Rough figures, taken from calculations and perturbed at random.

We consider vacancy-mediated Co diffusion on the Ag sublattice in fcc Ag (Fm-3m), for which the approximate r2SCAN energy of the highest saddle point for an impurity jump is about 0.9 eV.
The short answer is that the approximate HSE06 energy of the highest saddle point for an impurity jump for F migration by the vacancy mechanism in SnO2 (P42/mnm, rutile, on O's site, paired with a vacancy of O, charge +3) (remark: The guest and the vacancy have formal charges of one sign, so they may repel, and be kept together only by the definition) is about 0.80 eV.
The value we adopt for the approximate r2SCAN energy of the highest saddle point for an impurity jump of vacancy-mediated Ag diffusion on the Co sublattice in hcp Co (P6<sub>3</sub>/mmc) is about 0.31 eV.
The approximate r2SCAN energy of the highest saddle point for an impurity jump for vacancy-mediated Te diffusion on the Ge sublattice in diamond-cubic Ge (Fd-3m, doubly negative) is about 0.7 eV.
For a system consisting of vacancy-mediated Sn diffusion on the Ga sublattice in zinc-blende GaAs (F-43m, doubly negative), the approximate r2SCAN energy of the highest saddle point for an impurity jump is 1.67 eV.
Approximate HSE06 | vacancy-mediated Al diffusion on the Cd sublattice in zinc-blende CdTe (F-43m, singly negative) | energy of the highest saddle point for an impurity jump | 1.97 eV
Next is vacancy-mediated Y diffusion on the Hf sublattice in monoclinic HfO<sub>2</sub> (P2<sub>1</sub>/c, net charge -5) (remark: The guest and the vacancy have formal charges of one sign, so they may repel, and be kept together only by the definition), where approximate HSE06 puts the energy of the highest saddle point for an impurity jump at 2.33 eV.
For vacancy-mediated Mn diffusion on the Ti sublattice in C54 TiSi<sub>2</sub> (Fddd), the energy of the highest saddle point for an impurity jump at the approximate r2SCAN level of theory is 2.62 eV.
Modelling Ru migration by the vacancy mechanism in Ni (Fm-3m, fcc, on Ni's site, paired with a vacancy of Ni) with approximate r2SCAN, one finds that the energy of the highest saddle point for an impurity jump is 1.19 eV.
Evaluating the energy of the highest saddle point for an impurity jump for vacancy-mediated F diffusion on the O sublattice in monoclinic ZrO<sub>2</sub> (P2<sub>1</sub>/c, triply positive) (remark: The guest and the vacancy have formal charges of one sign, so they may repel, and be kept together only by the definition) with approximate HSE06 gives 1.23 eV.
Method: approximate HSE06; property: energy of the highest saddle point for an impurity jump; structure: vacancy-mediated F diffusion on the O sublattice in corundum Al<sub>2</sub>O<sub>3</sub> (R-3c, triply positive) (remark: The guest and the vacancy have formal charges of one sign, so they may repel, and be kept together only by the definition); value: 1.86 eV.
Note on vacancy-mediated Ti diffusion on the In sublattice in zinc-blende InP (F-43m, doubly negative): energy of the highest saddle point for an impurity jump with approximate r2SCAN is about 1.99 eV.
Approximate r2SCAN energy of the highest saddle point for an impurity jump for vacancy-mediated C diffusion on the O sublattice in rutile GeO<sub>2</sub> (P4<sub>2</sub>/mnm, net charge 0, unpaired electrons: 2) (remark: In HSE06 the form with 0 unpaired electrons is 0.08 eV lower, and its own barrier is 2.84 eV): 2.8 eV.
Estimated energy of the highest saddle point for an impurity jump for vacancy-mediated S diffusion on the N sublattice in zinc-blende BN (F-43m, doubly positive) (approximate r2SCAN): 5.75 eV.
What does approximate r2SCAN give for the energy of the highest saddle point for an impurity jump of vacancy-mediated W diffusion on the Cu sublattice in fcc Cu (Fm-3m)? about 1.02 eV.
